{"formula": "LiMnRhO4", "sg": "P4122", "xc": "ML-r2SCAN+U and HSE06", "static relative permittivity": 10.6}
{"formula": "Co2Si-type dinickel germanide", "case": "Ge_Ni + Ni_Ge antisite pair, charge: 0", "xc": "ML-DFT-r2SCAN", "total energy change on exchanging the positions of two nearby atoms [eV]": 2.18}
{"formula": "a-Ga2O3–ZnO–In2O3–SnO2 (43.7 mol% Ga2O3, 33.3 mol% ZnO, 15.1 mol% In2O3, 7.9 mol% SnO2)", "xc": "ML-r2SCAN+rVV10", "remark": "a learned potential made the glass", "formation energy per atom [eV atom⁻¹]": -1.87}
{"formula": "single-layer PtTe2 contacted by HfTe2", "xc": "ML-r2SCAN+rVV10", "work per unit area to rigidly separate the interface [J m⁻²]": 0.25}
{"formula": "single-layer MoSSe (S side down) contacted by Cu3Au(111)", "xc": "ML-r2SCAN+rVV10 with HSE06 band edges", "remark": "this method failed a lab check", "ΦBn [eV]": 0.39}
{"formula": "AgTa0.5Nb0.5O3/KTa0.75Nb0.25O3 on LaAlO3(001)", "xc": "an ML model of a dielectric-dependent hybrid + SOC", "remark": "this method failed a lab check", "Ev(first layer) - Ev(second layer) [eV]": 1.11}
{"formula": "SrRuO3(010) contact on AlP(110)", "xc": "ML-r2SCAN+rVV10 with HSE06 band edges", "remark": "this method failed a lab check", "ΦBn [eV]": 1.02}
{"formula": "lithium trisilicate", "sg": "Pbcm", "xc": "ML-PBE0", "electronic contribution to the dielectric constant": 2.28}
{"formula": "a-GeO2–SiO2–Al2O3 (74.5 mol% GeO2, 23.5 mol% SiO2, 2 mol% Al2O3)", "xc": "ML-r2SCAN+rVV10", "remark": "a learned potential made the glass", "mass density [g/cm³]": 3.28}
{"formula": "a-SiO2–Al2O3–ZrO2 (48.5 mol% SiO2, 21.2 mol% Al2O3, 30.3 mol% ZrO2)", "xc": "ML-r2SCAN with HSE06's shift", "remark": "a learned potential made the glass; this method failed a lab check", "estimated Tauc gap [eV]": 5.66}
{"formula": "TaON", "sg": "C2/m", "xc": "ML-DFT-r2SCAN", "remark": "without LO-TO splitting", "highest phonon wavenumber at q = 0 (without LO–TO splitting) [1/cm]": 946}
{"formula": "amorphous Si1O0.8N0.8 on Ge", "xc": "ML-r2SCAN with hybrid band edges", "remark": "a learned potential made the glass; this method failed a lab check", "Ec(insulator) - Ec(semiconductor) [eV]": 3.46}
{"formula": "Ag2GeO4", "sg": "Fddd", "case": "point defect V_Ag", "xc": "ML-r2SCAN with HSE06 band edges", "remark": "further charges may be stable", "E(0/+1) - E_VBM [eV]": 0.54}
{"formula": "CaBa2Sb2", "sg": "P-3m1", "xc": "ML-r2SCAN+rVV10", "estimated band gap [eV]": 0.58}
{"formula": "Cd8Fe4WSe3O24", "sg": "P-1", "case": "at 300 K", "xc": "ML-r2SCAN+U", "phonon thermal conductivity of the isotopically pure crystal [W/m-K]": 2.02}
{"formula": "ordered In0.25Al0.75Sb", "sg": "P-43m", "case": "point defect Ge_Sb", "xc": "ML-r2SCAN+rVV10 with HSE06 band edges", "remark": "further charges may be stable", "E(-1/0) - E_VBM [eV]": 0.06}
{"formula": "AlN(10-10)/InS(101)", "xc": "ML-r2SCAN+rVV10 with HSE06 band edges", "Ev(film) - Ev(substrate) [eV]": -1.50}
{"formula": "K2HfI6", "sg": "R-3", "xc": "ML-HSE06+D3", "formation energy [eV atom⁻¹]": -1.32}
{"formula": "Ca2AlGaO5", "sg": "Ima2", "case": "point defect Zr_i, defect formation energy minimized over growth conditions", "xc": "ML-r2SCAN with HSE06 band edges", "remark": "further charges may be stable", "defect formation energy with EF halfway between the VBM and CBM [eV]": 3.81}
{"formula": "β-Al0.25In0.5Ga1.25O3/β-Ga1.5In0.5O3 interface, strained to β-Al0.5In0.5GaO3 (001)", "xc": "an ML model of a dielectric-dependent hybrid + SOC", "remark": "this method failed a lab check", "Ev(first layer) - Ev(second layer) [eV]": 0.07}
{"formula": "La2Ga4CuB2Os3", "sg": "C2", "xc": "ML-DFT-r2SCAN", "ωp [eV]": 2.64}
{"formula": "a-B2O3–Nb2O5–ZrO2 (43.8 mol% B2O3, 21.5 mol% Nb2O5, 34.7 mol% ZrO2)", "xc": "ML-DFT-r2SCAN", "remark": "a learned potential made the glass", "static dielectric constant": 11.2}
{"formula": "yttrium sulfofluoride(100)", "sg": "P213", "case": "from the bulk band edges", "xc": "ML-r2SCAN+rVV10", "IP [eV]": 6.03}
{"formula": "CoF2", "sg": "P42/mnm", "xc": "ML-r2SCAN+U and HSE06", "static relative permittivity": 5.81}